Machine-learning estimates for real and hypothetical materials.

At the ML-r²SCAN+rVV10 level, Ho3NS3 in P2_1/c shows a hole effective mass m_p* of 1.04 m_e.